Estimates for ideal, clean interfaces

Al(111)/Rh(111) / ML-estimated r2SCAN+rVV10 / work of separation: 4.8 J/m²
Fm-3m Au(110) on Fm-3m Ni(111) / ML-estimated r2SCAN+rVV10 / work of separation: 2.8 J/m²